Estimated by a model fitted to DFT

## interface between Be(0001) and TiSi-terminated Mn5Si3-type Ti5Si3(0001)
ML-r²SCAN+rVV10 results
remark: this method has passed no lab check, and failed one on pairs that react
reversible work per unit area to separate the interface into two free surfaces: 3 J m-2

## rhombohedral B13C2(01-12)/tetragonal SrWO4(001)
ML-r²SCAN+rVV10 results
remark: this method failed a lab check: work of separation
work per unit area to separate the interface into two free surfaces: 2.4 J m-2